These calculated values have been blurred a little, so none is exact.

We report the approximate r2SCAN with HSE06 band edges Φ$_{Bp}$ for the crystalline TaAlC$_2$/amorphous Al$_2$O$_3$ interface (remark: a learned potential made the glass; doubtful) as about 4.13 eV.
The entry for migration of the O$_\text{N}$–V$_\text{N}$ pair in zinc blende BN (q = +2) (remark: The guest and the vacancy have formal charges of one sign, so they may repel, and be kept together only by the definition) records the approximate HSE06 maximum E$_{saddle}$ among steps that move the dopant as 6.10 eV.
The approximate r2SCAN+rVV10 with HSE06 band edges data give the VBO (MoS$_2$ relative to CeO$_2$) for P63/mmc MoS2(0001) on Fm-3m CeO2(111) as about 1.17 eV.
This section concerns a film of GeS (001) (Pnma) on CdTe (110) (F-43m), whose CBO (GeS relative to CdTe) in approximate r2SCAN+rVV10 with HSE06 band edges is 1.06 eV.
The Φ$_{Bp}$ obtained with approximate r2SCAN+rVV10 with HSE06 band edges for SiGe (110) (F-43m) covered by V$_2$AlC (0001) (P6$_3$/mmc) (remark: this method failed a lab check: a barrier's change between two metals on one substrate) is 0.5 eV.
Note on a film of As$_2$Te$_3$ (001) (C2/m) on PdS$_2$ (001) (Pbca): CBO (As$_2$Te$_3$ relative to PdS$_2$) with approximate r2SCAN+rVV10 with HSE06 band edges is about 0.11 eV.
Approximate r2SCAN+rVV10 with HSE06 band edges predicts the Φ$_{Bn}$ for WS$_2$ (0001) (P6$_3$/mmc) covered by Zr$_5$Si$_3$ (10-10) (P6$_3$/mcm) (remark: this method failed a lab check: a barrier's change between two metals on one substrate) to be about 0.51 eV.
Note that the approximate HSE06 energy of segregation from the silicon interior to the interface for the Ge/Si(111) heterostructure with an interfacial Ge or Si atom replaced by Se (1.95×10¹⁴ per cm²) is about 0.0 eV.
Within the approximate r²SCAN approximation, the upper-bound migration barrier for 3D percolation for W migration by the interstitial mechanism in AlN (P63mc, wurtzite, charge +2, unpaired electrons: 2) takes the value 2.0 eV.
